Values estimated by a neural network for known or invented materials:

Calculations on monolayer SnSe on TiN(110) with ML-r2SCAN+rVV10 yield an unrelaxed W_sep of 3.1 J/m².

Calculations on monolayer ZrNCl on Td-WTe2 with ML-r2SCAN+rVV10 yield an unrelaxed W_sep of 0.2 J/m².

Calculations on monolayer MoS2 on W(100) with ML-r2SCAN+rVV10 yield an unrelaxed W_sep of 2.8 J/m².

Calculations on a TiTe2 contact to monolayer MoSe2 with ML-r2SCAN+rVV10 yield an unrelaxed W_sep of 0.3 J/m².

With ML-r2SCAN+rVV10, we obtain for a Pd(110) contact to monolayer arsenene an unrelaxed W_sep of 2.6 J/m².

Calculations on monolayer MoSi2N4 on TaN(100) with ML-r2SCAN+rVV10 yield an unrelaxed W_sep of 0.9 J/m².

Calculations on a TaSe2 contact to monolayer phosphorene with ML-r2SCAN+rVV10 yield an unrelaxed W_sep of 0.3 J/m².

With ML-r2SCAN+rVV10, we obtain for monolayer MoS2 on AuIn2(111) an unrelaxed W_sep of 0.5 J/m².

With ML-r2SCAN+rVV10, we obtain for a Fe(110) contact to monolayer SnS an unrelaxed W_sep of 3.1 J/m².

With ML-r2SCAN+rVV10, we obtain for a Td-MoTe2 contact to monolayer BiOBr an unrelaxed W_sep of 0.2 J/m².

Calculations on monolayer SnS2 on Cu(100) with ML-r2SCAN+rVV10 yield an unrelaxed W_sep of 3.9 J/m².

Calculations on monolayer h-BN on In(101) with ML-r2SCAN+rVV10 yield an unrelaxed W_sep of 0.3 J/m².

Calculations on a Ti2CCl2 contact to monolayer GaS with ML-r2SCAN+rVV10 yield an unrelaxed W_sep of 0.2 J/m².

With ML-r2SCAN+rVV10, we obtain for an Au(110) contact to monolayer BiOCl an unrelaxed W_sep of 0.4 J/m².

With ML-r2SCAN+rVV10, we obtain for a Cu3Au(111) contact to monolayer MoSSe (S side down) an unrelaxed W_sep of 0.8 J/m².

With ML-r2SCAN+rVV10, we obtain for monolayer PtSe2 on Re(10-10) an unrelaxed W_sep of 3.5 J/m².